Neural-network predictions (not first-principles results)

Calculations on the cubic La₂O₃(110)/hexagonal WS₂(0001) interface with ML-r2SCAN+rVV10 yield an interfacial dipole of -0.55 eV.
With ML-r2SCAN+rVV10, we obtain for Fm-3m VN(100) on P42/mnm SnO2(100), fit 2 an interfacial dipole of -2.20 eV.
With ML-r2SCAN+rVV10, we obtain for the rhombohedral Ba₃Nb₂O₈(0001)/monoclinic Nb₂O₅(100) interface an interfacial dipole of -2.91 eV.
With ML-r2SCAN+rVV10, we obtain for the cubic PbTe(100)/rhombohedral RbNdSe₂(10-14) interface an interfacial dipole of 0.65 eV.
With ML-r2SCAN+rVV10, we obtain for Pnma PtGe(101) on P63/mmc WS2(0001) an interfacial dipole of 0.34 eV.
With ML-r2SCAN+rVV10, we obtain for P4/mmm MnIr(101) on R-3c Rh2S3(01-12), fit 2 an interfacial dipole of -0.27 eV.
With ML-r2SCAN+rVV10, we obtain for the cubic LaP(100)/tetragonal Ca₂ZnN₂(001) interface an interfacial dipole of 1.98 eV.
Calculations on the trigonal MgBe₂N₂(0001)/rhombohedral LaAlO₃(0001) interface with ML-r2SCAN+rVV10 yield an interfacial dipole of 1.01 eV.
Calculations on the cubic CaSe(100)/cubic BeSe(110) interface with ML-r2SCAN+rVV10 yield an interfacial dipole of -0.84 eV.
Calculations on the orthorhombic LiC(011)/tetragonal SrMoO₄(001) interface, fit 2 with ML-r2SCAN+rVV10 yield an interfacial dipole of -0.28 eV.
With ML-r2SCAN+rVV10, we obtain for Fm-3m Pb(110) on I-43d Bi4Ge3O12(110) an interfacial dipole of -0.59 eV.
With ML-r2SCAN+rVV10, we obtain for the tetragonal MnGa(110)/cubic AlP(110) interface an interfacial dipole of -0.23 eV.
Calculations on the PbFCl-type LaSF(001)/cubic SrO(100) interface with ML-r2SCAN+rVV10 yield an interfacial dipole of 0.96 eV.
Calculations on the tetragonal TiAl(110)/orthorhombic CsPbBr₃(010) interface with ML-r2SCAN+rVV10 yield an interfacial dipole of -0.95 eV.
Calculations on Im-3m Ta(100) on Fd-3m CoCr2O4(100) with ML-r2SCAN+rVV10 yield an interfacial dipole of -1.22 eV.
With ML-r2SCAN+rVV10, we obtain for the cubic NaF(100)/monoclinic MgGeO₃(110) interface an interfacial dipole of -1.64 eV.
With ML-r2SCAN+rVV10, we obtain for P6/mmm LaZn5(10-10) on Fm-3m CsF(110) an interfacial dipole of 2.98 eV.
Calculations on the tetragonal HgI₂(001)/orthorhombic LaGaO₃(001) interface with ML-r2SCAN+rVV10 yield an interfacial dipole of -0.29 eV.
With ML-r2SCAN+rVV10, we obtain for the CrB-type TaB(010)/chalcopyrite AgAlTe₂(110) interface an interfacial dipole of -0.16 eV.
With ML-r2SCAN+rVV10, we obtain for the orthorhombic Ca₃SiO(110)/rhombohedral Al₄C₃(0001) interface an interfacial dipole of -0.09 eV.
With ML-r2SCAN+rVV10, we obtain for the tetragonal Pd₄S(100)/tetragonal WO₃(001) interface an interfacial dipole of -1.56 eV.
With ML-r2SCAN+rVV10, we obtain for the CaFe2O4-type SrY₂O₄(101)/trigonal La₂O₂Se(0001) interface an interfacial dipole of -0.27 eV.
With ML-r2SCAN+rVV10, we obtain for P-3m1 Ge2As2Te5(0001) on P-4m2 InGaP2(112) [zincblende (110)] an interfacial dipole of -0.42 eV.
With ML-r2SCAN+rVV10, we obtain for the high-temperature BaSiO₃(001)/monoclinic ScAl₃N₄(010) [wurtzite (11-20)] interface an interfacial dipole of -1.70 eV.